Approximate values: calculated results with some random noise added.

We consider Si in Co at 700 K, for which the approximate DFT-r2SCAN free energy of segregation to grain boundaries is -0.21 eV.
For the half-Heusler TaRuSb(110)/monoclinic As2Se3(010) heterointerface, we find the approximate r²SCAN+rVV10 with HSE06 band edges conduction offset (film less substrate) to be 0.37 eV.
Entry for the Sb-F pair (Sb_Ge–F_i) in diamond-cubic Ge (#227): approximate DFT-HSE06 binding energy (positive if they attract) (between neutral defects) = 1.85 eV.
Our approximate r²SCAN (Ansatz, on VASP's structure, k points: 4) estimate of the shift of the electron barrier for substitutional Ga on Si site 2 (2 Ge and 2 Si neighbors) in layer 2 of the a-Ni0.50(Si,Ge)0.50/Si0.5Ge0.5 interface (sample 1) is 0.3 eV.
[approximate DFT-r2SCAN] The segregation energy per defect for the Cu Σ11(113) grain boundary with C at interstitial sites 1 and 3 (4-fold supercell) is about -0.91 eV.
Question: For Zn in place of Ge or Si at the interface of Si0.5Ge0.5 on Si(001) (1.69×10¹⁴ per cm²) (remark: the alloy is an ordered stand-in), what is the segregation energy (from the interior of Si) in approximate DFT-r2SCAN? Answer: about -0.5 eV.
For the C-C pair (C_Si–C_i) in c-Si, we find the approximate DFT-HSE06 binding energy (positive if they attract) (between neutral defects) to be 1.6 eV.
If approximate DFT-HSE06 is used for the Si-H pair (Si_In–H_i) in CuAu-type GaInAs2 (alloy in an ordered configuration), the resulting binding energy (positive if they attract) (between neutral defects) is about 0.55 eV.
Q: What is the approximate DFT-r2SCAN segregation energy (from the interior of In0.5Al0.5As) for Se in place of As at the interface of In0.5Al0.5As on In0.5Ga0.5As(001) (1.44×10¹⁴ per cm²)? A: -0.1 eV.
In the case of Ru_i migration in rutile SnO2 (#136, 2+ charge state) (remark: At the highest saddle the closed shell isn't the lowest electronic state; If the spin changes on the way, to 2 unpaired electrons, the barrier in r2SCAN could be as low as 1.88 eV), the migration barrier (in all three dimensions) from approximate DFT-r2SCAN is about 2.7 eV.
If you need the energy relative to the main interface site (in place of Ga, in the fifth atomic layer of GaN) for a substitutional Cd impurity (Al or Ga site) at the Al0.25Ga0.75N/GaN(0001) interface (impurity sheet density 2.85×10¹⁴ cm⁻²), approximate DFT-r2SCAN gives 0.0 eV.
The approximate HSE06 with spin–orbit coupling result for the hole barrier from the first layer into the second of the AlSb0.6875As0.3125/Al0.0625In0.9375As heterojunction on InAs0.5P0.5(001) is about -0.12 eV.
In the case of a solid solution of carbon in tungsten at a temperature of 700 K, the free energy of segregation to grain boundaries from approximate DFT-r2SCAN is about -2.8 eV.
